Estimates, from a fitted model

For each compound: ML-estimated Debye temperature [K]; ML-estimated bulk modulus [GPa]; ML-estimated melting temperature [K]; ML-estimated enthalpy of formation [eV/atom]
NiCa, 280, 49.3, 1000, -0.10
Ta10PRuW3, 290, 258, 2600, -0.25
Sr2CuTe0.12W0.88O6, 360, 139, 1900, -2.5
YIn0.5Ga4.5Co, 370, 94, 1200, -0.46
SnIn5La3, 210, 59, 1400, -0.62
tetragonal Cd2DySi2 [I4/mmm], 300, 75, 1300, -0.33
InRbSe2S6, 180, 16.3, 670, -0.47
Ti(WO4)2, 340, 79, 1600, -2.5